ML estimates (not calculations)

ML-DFT-r2SCAN run on Ta(MnO4)2 (space group Pnma) finished: electron band mass = 2.9 m₀
ML-r2SCAN+rVV10 run on La2ScAl9Te18 (space group Cm) finished: electron band mass = 1.12 m₀
ML-r2SCAN+rVV10 run on K2NaH3 (space group Cmcm) finished: electron band mass = 0.63 m₀
ML-r2SCAN+rVV10 run on Hg5Nb2O10 (space group P2_1/c) finished: electron band mass = 0.59 m₀
ML-r2SCAN+rVV10 run on Se13H10FNO (space group P-1) finished: electron band mass = 1.42 m₀
ML-r2SCAN+rVV10 run on Cs3SmP2Se8 (space group P2_1/c) finished: electron band mass = 0.96 m₀
ML-r2SCAN+U run on Rb3MnZnCrF10 (space group P-1) finished: electron band mass = 5.5 m₀
ML-r2SCAN+rVV10 run on C12I10Cl3P (space group P3m1) finished: electron band mass = 1.33 m₀
ML-r2SCAN+U run on Pb3CoTi2O9 (space group P-3m1) finished: electron band mass = 2.73 m₀
ML-r2SCAN+U run on Ca6Fe6Po14Pt2O47 (space group Fmmm) finished: electron band mass = 3.1 m₀
ML-r2SCAN+rVV10 run on C17H11CrN3O4 (space group Pc) finished: electron band mass = 8.4 m₀
ML-r2SCAN+rVV10 run on Zr3O5(O2) (space group P21/m) finished: electron band mass = 1.56 m₀
ML-DFT-r2SCAN run on NaMg2AgSO6 (space group C2/m) finished: electron band mass = 0.56 m₀
ML-r2SCAN+rVV10 run on C26H18Br2N2Mg (space group P-1) finished: electron band mass = 6.1 m₀
ML-r2SCAN+rVV10 run on Ac8Te4BrN4Cl3 (space group P-1) finished: electron band mass = 0.86 m₀
ML-HSE06 with spin-orbit coupling where it matters, over all directions run on BaY2CdO5 (space group Immm) finished: electron band mass = 0.54 m₀
ML-r2SCAN+rVV10 run on Rb2Ga2Te3 (space group C2/m) finished: electron band mass = 0.34 m₀
ML-r2SCAN+rVV10 run on Np2CuGaSe5 (space group Cmc2_1) finished: electron band mass = 0.43 m₀
ML-r2SCAN+rVV10 run on AgBi2O3F (space group P-1) finished: electron band mass = 0.80 m₀
ML-r2SCAN+U run on Ni2ScTaO6 (space group R3) finished: electron band mass = 6.1 m₀
ML-DFT-r2SCAN run on RbTh2(PO4)3 (space group C2/c) finished: electron band mass = 33 m₀
ML-DFT-r2SCAN run on AlAu3O6 (space group C2/m) finished: electron band mass = 1.20 m₀
ML-r2SCAN+rVV10 run on Ba3TeSeO (space group P2_1/m) finished: electron band mass = 0.49 m₀
ML-HSE06 with spin-orbit coupling where it matters, over all directions run on SrHf3O7 (space group P2_1/m) finished: electron band mass = 1.12 m₀